crystal & space group & system & method & remark & result \\
\hline
Ca$_{2}$PO$_{3}$N & Pnma & N$_{\mathrm{O}}$ defect & ML-r2SCAN with HSE06 band edges & further charges may be stable & transition level ε(0/-1) measured from the VBM 1.29 eV \\
Al2S3 & I41/amd & Mg on Al's site, in the growth that favours it most & ML-r2SCAN with HSE06 band edges & further charges may be stable & formation energy for E$_{F}$ in the middle of the band gap 0.14 eV \\
AuAlAs2S6 (2L) & - & - & ML-r2SCAN+rVV10 & this method failed a lab check & W$_{sep}$ 0.274 J/m^2 \\
(111) Y$_{6}$CdTl$_{5}$ surface & Cmmm & - & ML-r2SCAN meta-GGA & - & surface energy γ 1.02 J/m^2 \\
Ca2MnO3 & I4/mmm & - & ML-HSE06, on the structure from r2SCAN+U & - & ε$_{inf}$ 3.71 \\
oxygen in platinum at 750 K & - & - & ML-r2SCAN meta-GGA & - & grain-boundary segregation free energy ΔG$_{seg}$ -0.48 eV \\
amorphous Zr/B-doped SiO$_{2}$ (8 cation % Zr and 8 cation % B) & - & - & ML-r2SCAN meta-GGA & a learned potential made the glass & static relative permittivity ε$_{r}$ 4.28 \\
ZnAl$_{2}$GeSe$_{6}$ & P$\bar{4}$ & - & ML-r2SCAN+rVV10 & - & estimated E$_{gap}$ 1.84 eV \\